Crystal  Space group  Method  Bulk resistivity × electron mean free path [×10⁻¹⁶ Ω m²]
NbPd₂Ir₂  P2₁/m  ML-r2SCAN  12.5
RhCuZn₄Sn₂  P-6m2  ML-r2SCAN  15.3